Machine-learning estimates, not calculations

Fd-3m ZrMo2(111) on Fm-3m HfB12(111) by estimated r²SCAN+rVV10 -> interfacial work of separation 7.63 J/m^2
Mo2C (101) covered by AgMg (110) by estimated r²SCAN+rVV10 (remark: this method has passed no lab check, and failed one on pairs that react) -> interfacial work of separation 2.64 J/m^2
R-3c LaCuO3(01-12) on Cmc21 ZrGeTe4(010) by estimated r²SCAN+rVV10 (remark: this method failed a lab check: work of separation) -> interfacial work of separation 0.95 J/m^2
Fm-3m Co (111)/P2_1/m Pt6Si5 (001) interface by estimated r²SCAN+rVV10 -> interfacial work of separation 4.2 J/m^2
P6_3/mmc V2AlC (0001)/Pm-3m Pd3Sn (110) interface by estimated r²SCAN+rVV10 -> interfacial work of separation 4.1 J/m^2
R-3c InF3 (11-20)/R-3m MgAl2Se4 (0001) interface by estimated r²SCAN+rVV10 -> interfacial work of separation 0.3 J/m^2
P4/mmm NbRu (101)/Fm-3m Rh (110) interface by estimated r²SCAN+rVV10 -> interfacial work of separation 5.18 J/m^2
Fm-3m Li2Te (111)/P-4m2 InGaP2 (100) [zincblende (110)] interface by estimated r²SCAN+rVV10 -> interfacial work of separation 0.49 J/m^2
P4/nmm BaHBr (001)/Fm-3m Li3Sb (100) interface by estimated r²SCAN+rVV10 -> interfacial work of separation 0.57 J/m^2
Pm-3m FeCo (110)/Fm-3m Co2MnSn (110) interface by estimated r²SCAN+rVV10 -> interfacial work of separation 4.77 J/m^2
Fm-3m Co2MnGa (111)/P6_3/mmc Na3Sb (10-10) interface by estimated r²SCAN+rVV10 (remark: this method failed a lab check: work of separation) -> interfacial work of separation 1.33 J/m^2
Pbam Ru5Si3 (010)/Pmmn Ag3Sn (100) interface by estimated r²SCAN+rVV10 -> interfacial work of separation 2.47 J/m^2
Ia-3 AgSbF6 (100)/P4/nmm PbBrF (001) interface by estimated r²SCAN+rVV10 -> interfacial work of separation 0.38 J/m^2
Pnnm CuSe2 (101)/F-43m TiPtSn (110) interface by estimated r²SCAN+rVV10 (remark: this method failed a lab check: work of separation) -> interfacial work of separation 2.1 J/m^2
P4/nmm Ta2Se (001)/Pm-3n Mo3Ge (100) interface by estimated r²SCAN+rVV10 -> interfacial work of separation 1.86 J/m^2
R-3m CuRhO2 (10-14)/P6_3mc CdSe (11-20) interface by estimated r²SCAN+rVV10 -> interfacial work of separation 0.94 J/m^2
Pnma Ru4Si3 (001)/P6_3mc GaN (10-10) interface by estimated r²SCAN+rVV10 (remark: this method failed a lab check: work of separation) -> interfacial work of separation 2.41 J/m^2
Fd-3m Ge (110)/I4/mmm Ba2ZrO4 (001) interface by estimated r²SCAN+rVV10 -> interfacial work of separation 0.64 J/m^2
P6_3/mmc Be (10-11)/I4_1md TaP (103) interface by estimated r²SCAN+rVV10 -> interfacial work of separation 2.58 J/m^2
P6/mmm YbSi2(11-21) on P63/mmc Ti(10-10) by estimated r²SCAN+rVV10 -> interfacial work of separation 3.9 J/m^2
Fm-3m Pd (100)/P4/mbm V3B2 (201) interface by estimated r²SCAN+rVV10 -> interfacial work of separation 4.79 J/m^2
Pm-3m Ti3AlN (100)/I4/mmm Pt2Si (101) interface by estimated r²SCAN+rVV10 -> interfacial work of separation 3.36 J/m^2
I4/m Ti5Se4 (110)/C2/m NbTe2 (10-1) interface by estimated r²SCAN+rVV10 -> interfacial work of separation 0.43 J/m^2
I4/mcm TiSb2(101) on I-42d AgAlSe2(110) by estimated r²SCAN+rVV10 (remark: this method failed a lab check: work of separation) -> interfacial work of separation 0.97 J/m^2
I4/mmm TiGa3 (112)/P-3m1 Sb2Te (0001) interface by estimated r²SCAN+rVV10 -> interfacial work of separation 0.91 J/m^2
C2/c Ba2ZnO3 (001)/Pm-3m RbAu (100) interface by estimated r²SCAN+rVV10 -> interfacial work of separation 0.71 J/m^2
P6/mmm NdGa2(0001) on Fm-3m HfO2(110) by estimated r²SCAN+rVV10 (remark: this method failed a lab check: work of separation) -> interfacial work of separation 1.9 J/m^2
Pm-3m HfIr3(100) on Pnma TiB(001) by estimated r²SCAN+rVV10 -> interfacial work of separation 5.79 J/m^2
Fm-3m TaN (100)/Fm-3m Cs2TeBr6 (100) interface by estimated r²SCAN+rVV10 (remark: this method failed a lab check: work of separation) -> interfacial work of separation 0.34 J/m^2
CuZn(110) on Ti2N(101) (anti-rutile structure) by estimated r²SCAN+rVV10 (remark: this method has passed no lab check, and failed one on pairs that react) -> interfacial work of separation 2.7 J/m^2
I4_1/amd HfSiO4 (100)/P-3m1 MgBr2 (0001) interface by estimated r²SCAN+rVV10 -> interfacial work of separation 0.21 J/m^2
P21212 Pd7Se4(010) on Fm-3m Rb2TeCl6(110) by estimated r²SCAN+rVV10 (remark: this method failed a lab check: work of separation) -> interfacial work of separation 0.42 J/m^2